compound, symmetry, theory, electron effective mass [m_0]
cesium ruthenium chloride Cs₂RuCl₆, "I4₁/amd, #141", ML-r2SCAN+rVV10, 16.0
rubidium silver hafnium telluride Rb₂Ag₂HfTe₄, "C222, #21", ML-r2SCAN+rVV10, 0.62
calcium molybdenum oxide Ca₂Mo₃O₈, "P1̄, #2", ML-r2SCAN+U, 7.8
Rb₇CeTe₃S₁₁, "Cmce, #64", ML-r2SCAN+rVV10, 6.8
RaSr2MgSi2O8, P-3m1, ML-DFT-r2SCAN, 0.40
Ag3HgBr3, C2/m, ML-r2SCAN+rVV10, 0.56
Sb₂SiSe₅, "Cmc2₁, #36", ML-r2SCAN+rVV10, 0.36
zinc tin oxide Zn₂SnO₄, "Pnma, #62", "ML-HSE06 with spin-orbit coupling where it matters, over all directions", 0.30
ordered Ba₀.₅Ca₀.₅S₃, "R3̄m, #166", ML-DFT-r2SCAN, 0.71
rubidium zinc iridium chloride RbZnIrCl₆, "P312, #149", ML-r2SCAN+rVV10, 6.7
barium titanium cobalt oxide BaTiCo₄O₇, "Cc, #9", ML-r2SCAN+U, 7.0
K₃Hf₂V₅Pd₄O₂₄, "I2₁2₁2₁, #24", ML-DFT-r2SCAN, 5.7
Cs2Rb15Ag3Sb9Au3, R-3m, ML-r2SCAN+rVV10, 0.45
lithium bismuth lanthanum selenide Li₃Bi₂LaSe₆, "C2/m, #12", ML-DFT-r2SCAN, 0.53
PrPaO4, P63/mmc, ML-DFT-r2SCAN, 3.5
Ni3P2S8, P-3m1, ML-r2SCAN+rVV10, 1.07